To the reader: each result here is what a machine-learned model estimates the named functional would give, not a calculation or measurement. Some random noise has been added.

For Ru on Ge's site next to interstitial Zr in zinc-blende SiGe (F-43m, an ordered alloy), ML-HSE06 hybrid DFT gives the complex binding energy for neutral defects (positive means attraction) as 1.9 eV.
Applied to an interface between Ni2Ge and Si(110) containing the C_i defect (remark: an idealized interface), ML-r2SCAN meta-GGA gives the segregation energy as about -2.2 eV.
Within ML-HSE06 hybrid DFT, the binding energy (positive if they attract) (between neutral defects) for the hafnium–nickel complex (HfSi–NiSi) in diamond cubic elemental silicon comes to 1.9 eV.
The binding energy (positive if they attract) (between neutral defects) for S on C's site next to Te on C's site in 4H-SiC (P63mc), according to ML-HSE06 hybrid DFT, is 0.25 eV.
For a vacancy of Zn next to As on Zn's site in wurtzite ZnO (P63mc), we find the ML-HSE06 hybrid DFT pairing energy (positive = bound) for neutral defects to be 3.7 eV.
